Estimated by a model fitted to DFT

1. 4H-SiC in P63mc, #186, native C interstitial neighboring Mn at an interstitial site: ML-predicted HSE (remark: shallow levels aren't counted) transition level above valence band (+3/+2) 0.13 eV
2. Si, Au at a substitutional site neighboring Pt at a substitutional site: ML-estimated HSE binding energy (positive if they attract) (between neutral defects) 1.48 eV
3. orthorhombic HfO2 in Pca21, #29, interstitial vanadium diffusion, polar orthorhombic, charge state +3: ML-estimated r²SCAN migration barrier 2.5 eV
4. alpha-Al2O3, substitutional B on the Al site neighboring Li at an interstitial site: estimated HSE binding energy (positive if they attract) (B_Al(0) + Li_i(+1) → B_Al–Li_i(+1)) 0.58 eV